compound; space group; method; static dielectric constant
La4N2Te3; Pnma; ML-r2SCAN and r2SCAN+rVV10; 20
strontium zinc hafnium selenide (Sr2ZnHfSe5); Cmc21, no. 36; ML-r2SCAN and r2SCAN+rVV10; 22
ordered Cs0.5Rb0.5ClF4; I-4, no. 82; ML-r²SCAN; 6.5
yttrium hafnium zirconium fluoride (YHf2ZrF15); C2/c, no. 15; ML-r²SCAN; 8
indium iron palladium fluoride (In2FePdF10); P-1, no. 2; ML-r²SCAN; 7
CaPtO3; Pnma; ML-r2SCAN+U and PBEsol+U; 18
Li3Tl2Au3N8O24; P-1, no. 2; ML-r2SCAN+U, with HSE06's ε∞; 8
silver cadmium gallium sulfide (AgCd2GaS4); I-42m, no. 121; ML-r2SCAN and r2SCAN+rVV10; 9
Ba3Ag6Bi4Te3S9; P21; ML-r2SCAN and r2SCAN+rVV10; 31
RaC4O4; P1, no. 1; ML-r²SCAN; 7
Sb3PoO5N; P-3m1, no. 164; ML-HSE; 19
Ca5In2Ga3Au5O20; Cm; ML-r2SCAN and HSE06; 11